Surrogate-model predictions

crystal, space group, case, theory, result
alpha-quartz SiO2, P3221, Na at an interstitial site immediately neighbouring the Cu interstitial, ML-estimated HSE06, complex binding energy for total charge +2 -0.97 eV
α-GaN, -, Zn-on-Ga substitution with W at a site normally held by Ga as its nearest neighbour, ML-HSE06, binding energy evaluated at the valence band's top 1.09 eV
rutile SnO2, P42/mnm, Be on Sn's site next to interstitial F, ML-HSE06, charge-neutral pair binding energy 1.39 eV
HfSiO4, I41/amd, beryllium replacing a silicon atom paired with substitutional zirconium on the hafnium sublattice, ML-HSE06, association energy for Be_Si(+1) + Zr_Hf(0) → Be_Si–Zr_Hf(+1) 0.24 eV
ceria (CeO2), -, Si occupying one Ce site paired with Re occupying one Ce site at nearest-neighbour distance, ML-predicted HSE06, pair binding energy (Re_Ce(0) + Si_Ce(0) → Re_Ce–Si_Ce(0)) 0.36 eV
α-Al2O3, -, Te on O's site next to interstitial Fe, ML-HSE06, fixed-charge binding energy for Te_O(+1) + Fe_i(+2) → Te_O–Fe_i(+3) 0.4 eV
4H-SiC, -, "extra, interstitial Be atom next to a N atom at an interstitial site", estimated HSE06, complex binding energy with E_F at mid-gap 2.88 eV
wurtzite AlN, P63mc, B_Al-In_Al complex, estimated HSE06, binding energy for B_Al(0) + In_Al(0) → B_Al–In_Al(0) 0.18 eV
β-Si3N4, -, complex of B occupying one Si site and the Si vacancy at nearest-neighbour separation, ML-predicted HSE06, binding energy in the neutral charge state 1.29 eV
Ge-I, -, silicon in place of one germanium atom next to interstitial chromium, ML-estimated HSE06, binding energy for Si_Ge(0) + Cr_i(0) → Si_Ge–Cr_i(0) 0.11 eV
monoclinic HfO2, P21/c, 1NN complex of the Ni interstitial with the O interstitial, ML-predicted HSE06, binding energy with the Fermi level at mid-gap 1.01 eV
bixbyite In2O3, Ia-3, P_O-Li_i complex, surrogate HSE06, charge-conserving binding energy for P_O(+1) + Li_i(+1) → P_O–Li_i(+2) -0.03 eV
monoclinic ZrO₂, P2₁/c, Ba on the Zr site next to a vanadium interstitial, surrogate HSE, "binding energy Eb ((Ba(Zr)–vanadiumᵢ)³⁺ formed from Ba(Zr)⁰ + vanadiumᵢ³⁺, positive means attraction) 0.41 eV"
silicon, -, complex of P on the Si site and a Mn interstitial, estimated HSE06, binding energy evaluated at the valence band's top -0.72 eV
rutile TiO2, -, Ga on O's site next to S on O's site, ML-HSE06, binding energy (positive if they attract) (Ga_O(+5) + S_O(0) → Ga_O–S_O(+5)) 0.65 eV
β-Ga2O3, -, complex of Mo in place of one Ga atom and substitutional Si on the Ga sublattice, ML-estimated HSE06, binding energy in the neutral charge state 0 eV